Surrogate-model predictions

| compound | theory | remark | work of separation [J/m²] |
|---|---|---|---|
| trigonal IrGe4(10-10)/orthorhombic YGe(010) interface | ML-estimated r²SCAN+rVV10 | - | 2.11 |
| hexagonal Pt2Si3(0001)/α-BiNbO4(110) interface | ML-estimated r²SCAN+rVV10 | this method failed a lab check: work of separation | 1.6 |
| hexagonal LaCu2(10-11)/tetragonal AlGaAs2(100) [zincblende (110)] interface | ML-estimated r²SCAN+rVV10 | this method failed a lab check: work of separation | 1.55 |
| cubic LaPb3(100)/α-AlAsO4(01-12) interface | ML-estimated r²SCAN+rVV10 | this method failed a lab check: work of separation | 2.01 |
| Be(0001) on IrO2(110) (rutile structure) | ML-estimated r²SCAN+rVV10 | this method has passed no lab check, and failed one on pairs that react | 3.62 |
| orthorhombic Ti3B4(001)/tetragonal V3B2(110) interface | ML-estimated r²SCAN+rVV10 | - | 4.02 |
| trigonal Zr5Te6(10-11)/defect chalcopyrite ZnIn2Te4(100) interface | ML-estimated r²SCAN+rVV10 | this method failed a lab check: work of separation | 0.76 |
| tetragonal TaMoN(001)/C15 PrMg2(100) interface | ML-estimated r²SCAN+rVV10 | - | 1.99 |